Estimated by a model fitted to DFT

At the ML-predicted DFT (r2SCAN) level, Zrᵢ diffusion in wurtzite GaN (4+ charge state) shows a migration barrier of 1.74 eV.
At the surrogate DFT (r2SCAN) level, Snᵢ diffusion in zinc-blende CdTe (1+ charge state) shows a migration barrier of 0.75 eV.
At the estimated DFT (r2SCAN) level, vacancy-assisted diffusion of substitutional Ta on Al sites in corundum Al₂O₃ (3- charge state) shows a migration barrier of 2.73 eV.
According to ML-predicted DFT (r2SCAN), vacancy-assisted diffusion of substitutional In on N sites in rock-salt TiN has a migration barrier of 3.92 eV.
According to surrogate hybrid DFT (HSE06), interstitial vanadium diffusion in polar orthorhombic HfO₂ (1+ charge state) has a migration barrier of 2.39 eV.
At the estimated DFT (r2SCAN) level, Se migration by the vacancy mechanism in Ge in Fd-3m (diamond-cubic, on Ge's site, paired with a vacancy of Ge, charge +1) shows a migration barrier of 1.4 eV.
According to ML-estimated DFT (r2SCAN), Sr migration by the vacancy mechanism in BAs in F-43m (zinc-blende, on B's site, paired with a vacancy of B, charge 0) has a migration barrier of 3.87 eV.
According to ML-estimated DFT (r2SCAN), Coᵢ diffusion in bixbyite Y₂O₃ (3+ charge state) has a migration barrier of 1.67 eV.
According to ML-predicted DFT (r2SCAN), Asᵢ diffusion in bulk 2H-WSe₂ (1- charge state) has a migration barrier of 1.11 eV.
At the estimated DFT (r2SCAN) level, Pᵢ diffusion in zinc-blende ZnSe (1- charge state) shows a migration barrier of 0.93 eV.
At the surrogate hybrid DFT (HSE06) level, vacancy-assisted diffusion of substitutional Cd on Si sites in 3C-SiC (neutral charge state) shows a migration barrier of 5.03 eV.
At the ML-DFT (r2SCAN) level, Brᵢ diffusion in zinc-blende ZnTe (1- charge state) shows a migration barrier of 0.94 eV.